The (112) face of Sc4PSe3 [I4/mmm] was studied in an ML model of the study of adsorption in HSE06+D4 (starting from r2SCAN's structures), where its H* adsorption energy ΔE_ads (hybrid DFT, HSE06+D4) equals -0.1 eV. Within an ML model of the study of adsorption in HSE06 (starting from r2SCAN's structures), the (010) surface of Be6Al2Zn7Co4Ir3 [Cmc21] is found to have a HSE06-calculated hydrogen adsorption energy ΔE_H of -0.5 eV. The (10-10) face of BiSn3S6 (bismuth tin sulfide) [P3m1] was studied in ML-RPBE, where its DFT-RPBE CO adsorption energy equals -0.1 eV. The (110) surface of ZnGeP2 [I-42d] was studied in an ML model of the study of adsorption in HSE06+D4 (starting from r2SCAN+rVV10's structures), where its S* adsorption energy ΔE_ads (hybrid DFT, HSE06+D4) equals -0.2 eV. Within ML-RPBE, the (110) face of Li4CoFeS4 (lithium cobalt iron sulfide) [Pc] is found to have a ΔE_N (RPBE) of 1.8 eV. The (01-12) face of InNb4S8 (indium niobium sulfide) [R-3m] was studied in ML-RPBE, where its ΔE_H (RPBE) equals 0.0 eV. Within ML-r²SCAN, the (001) surface of Y2HfAg [P4/mmm] is found to have a *H2O adsorption energy ΔE from r2SCAN of -0.9 eV. Within an ML model of the study of adsorption in HSE06+D4 (starting from r2SCAN+rVV10's structures), the (130) face of Al6SiC4 [Cmcm] is found to have a C* adsorption energy ΔE_ads (hybrid DFT, HSE06+D4) of 2.4 eV. Within ML-RPBE, the (110) surface of CaPtZn [F-43m] is found to have a ΔE_H (RPBE) of -0.2 eV. Within an ML model of the study of adsorption in HSE06 (starting from r2SCAN+rVV10's structures), the (110) surface of Fe11Mo5 [P4/mmm] is found to have a HSE06-calculated sulfur adsorption energy ΔE_S of -2.9 eV. The (121) face of TiPd2Co6Au4 intermetallic [Immm] was studied in an ML model of the study of adsorption in HSE06 (starting from r2SCAN's structures), where its HSE06-calculated sulfur adsorption energy ΔE_S equals -1.9 eV. Within ML-RPBE, the (131) surface of FeIr5 [Cmmm] is found to have a ΔE_H (RPBE) of -0.4 eV. The (110) face of Co7PdGa6Te (cobalt palladium gallium telluride) [Pmm2] was studied in ML-RPBE, where its ΔE_H (RPBE) equals -0.3 eV. The (0001) surface of Ba11Fe6O8(AsO4)8 [P312] was studied in an ML model of the study of adsorption in HSE06+D4 (starting from r2SCAN's structures), where its ΔE_ads(OH) at the HSE06-D4 level equals 1.5 eV. The (111) face of La5Pb2Sn2 intermetallic [Cmce] was studied in ML-RPBE, where its ΔE_H (RPBE) equals -0.7 eV. Within an ML model of the study of adsorption in HSE06 (starting from r2SCAN's structures), the (112) surface of Cr3B4 [Immm] is found to have an adsorption energy E_ads of NH3 calculated with the HSE06 hybrid functional of -1.1 eV. Within ML-RPBE, the (11-20) surface of Ru4STi2Sn [R3m] is found to have a DFT-RPBE OH adsorption energy of -1.0 eV. The (105) face of Ti3NbN4 (titanium niobium nitride) [I4/mmm] was studied in ML-RPBE, where its DFT-RPBE OH adsorption energy equals -1.3 eV. Within ML-RPBE, the (10-10) face of NdTh intermetallic [P-6m2] is found to have a ΔE_N (RPBE) of -2.5 eV. The (01-12) face of Zr3Y4MoSb8 (zirconium yttrium molybdenum antimonide) [R-3m] was studied in ML-RPBE, where its DFT-RPBE CO adsorption energy equals -1.5 eV. Within an ML model of the study of adsorption in HSE06 (starting from r2SCAN's structures), the (110) face of Pd2SnSb (palladium tin antimonide) [Imm2] is found to have an adsorption energy E_ads of OH calculated with the HSE06 hybrid functional of 0.4 eV. The (001) surface of Li4CdO [P4/nmm] was studied in ML-RPBE, where its ΔE_N (RPBE) equals 0.2 eV. Within ML-r²SCAN, the (010) face of SrTmAlPd13 intermetallic [Pnna] is found to have a r2SCAN-calculated fluorine adsorption energy ΔE_F of -1.2 eV. The (001) face of Hf2Al6Si (hafnium aluminum silicide) [C2/m] was studied in ML-BEEF-vdW, on RPBE's structures, where its E_ads of CO (BEEF-vdW) equals -1.0 eV.